Properties predicted by machine learning for materials that may not exist (not first-principles results):

amorphous Si97Ti3 oxynitride with 83% N | ML-r2SCAN+rVV10 (remark: a learned potential made the glass) | E: 228 GPa